Surrogate-model predictions

{"formula": "Pm-3m ScPd3 (100) on a Fm-3m cadmium fluoride (111) substrate", "xc": "surrogate r2SCAN+rVV10", "remark": "this method failed a lab check: work of separation", "work of separation (WoS) [J/m2]": 1.55}
{"formula": "Pm-3m MgPd (100) on a Pm-3m rubidium auride (100) substrate", "xc": "surrogate r2SCAN+rVV10", "remark": "this method failed a lab check: work of separation", "work of separation (WoS) [J/m2]": 1.47}
{"formula": "I4_1md tantalum arsenide (001) on a Pm-3n V3Sn (110) substrate", "xc": "surrogate r2SCAN+rVV10", "work of separation (WoS) [J/m2]": 5.39}
{"formula": "Cmcm FeAl6 (100) on an Im-3m tungsten (110) substrate", "xc": "surrogate r2SCAN+rVV10", "work of separation (WoS) [J/m2]": 4.24}
{"formula": "4H SiC(10-10) on Fm-3m Na2Te(111)", "xc": "surrogate r2SCAN+rVV10", "work of separation (WoS) [J/m2]": 0.79}
{"formula": "R-3c Zr3O (10-11) on a P6/mmm zirconium diboride (11-20) substrate", "xc": "surrogate r2SCAN+rVV10", "work of separation (WoS) [J/m2]": 3.9}
{"formula": "R-3m bismuth (01-12) on a R-3m boron subarsenide (10-11) substrate", "xc": "surrogate r2SCAN+rVV10", "remark": "this method failed a lab check: work of separation", "work of separation (WoS) [J/m2]": 1.82}
{"formula": "Fm-3m strontium selenide (100) on an Ia-3 lutetium oxide (100) substrate", "xc": "surrogate r2SCAN+rVV10", "work of separation (WoS) [J/m2]": 0.88}
{"formula": "Fm-3m zirconia (110) on a C2/c tin niobate (100) substrate", "xc": "surrogate r2SCAN+rVV10", "work of separation (WoS) [J/m2]": 1.29}
{"formula": "P6_3/mmc niobium gallium carbide (0001) on a Pm-3m PrHg (110) substrate", "xc": "surrogate r2SCAN+rVV10", "work of separation (WoS) [J/m2]": 2.9}
{"formula": "Fm-3m aluminum (100) on a Fm-3m cesium fluoride (100) substrate", "xc": "surrogate r2SCAN+rVV10", "remark": "this method failed a lab check: work of separation", "work of separation (WoS) [J/m2]": 0.25}
{"formula": "Pca2_1 zirconia (100) on a R-3 barium hexafluorostannate (10-10) substrate", "xc": "surrogate r2SCAN+rVV10", "work of separation (WoS) [J/m2]": 1.42}